# Output of a DFT surrogate for materials that may not exist

When the P self-interstitial in H3P5O9 (space group P-1, no. 2) (in the growth that favours it most) is calculated with ML-r2SCAN with HSE06 band edges (remark: further charges may be stable), the formation energy with Fermi level in mid gap is 4.64 eV.